Task: estimate the ML-r²SCAN+rVV10 result for F4 Ge1 in Cmce.
Answer: effective mass of holes in the c direction 6.5 m₀

Q: What does ML-r²SCAN+rVV10 give for Ag1 Rb1 S1 in P6_3/mmc?
A: The effective mass of holes in the c direction is 7.5 m₀.

Task: estimate the ML-r2SCAN meta-GGA result for Ni1 Se2 in Pnnm.
Answer: effective mass of holes in the c direction 0.90 m₀

Task: estimate the ML-r²SCAN+rVV10 result for Ba2 Se5 Zn3 in Cm.
Answer: effective mass of holes in the c direction 0.93 m₀

Task: estimate the ML-r2SCAN meta-GGA result for MgCrF6 in R-3.
Answer: effective mass of holes in the c direction 12.5 m₀

Q: What does ML-r²SCAN+rVV10 give for Bi2 Cs3 Tl1 in Ibam?
A: The effective mass of holes in the c direction is 1.21 m₀.

Task: estimate the ML-r²SCAN+U result for Cs2 F27 Mo1 Sr6 Ti3 in P-3m1.
Answer: effective mass of holes in the c direction 44 m₀

Task: estimate the ML-r2SCAN meta-GGA result for O28 Ti5 Y11 in Pm.
Answer: effective mass of holes in the c direction 7.0 m₀